Machine-learning estimates, not calculations

estimated HSE06 run on hafnon (HfSiO4), Be on Hf's site next to N on O's site finished: binding energy of the complex formed via Be_Hf(0) + N_O(+4) → Be_Hf–N_O(+4) = 4.48 eV
estimated HSE06 run on 2H-MoS2 (P63/mmc), Cl at a site normally held by S directly beside an extra K atom between lattice sites finished: binding energy (positive if they attract) (between neutral defects) = 0.08 eV
ML-HSE06 run on cubic diamond (C), N replacing a C atom next to a N atom at an interstitial site finished: binding energy (positive if they attract) (N_C(+1) + N_i(0) → N_C–N_i(+1)) = 1.79 eV
surrogate HSE06 run on 3C-SiC, nearest-neighbour configuration of Cr substituting for C and the Zr-on-C substitution finished: association energy for Cr_C(+1) + Zr_C(+1) → Cr_C–Zr_C(+2) = 0.71 eV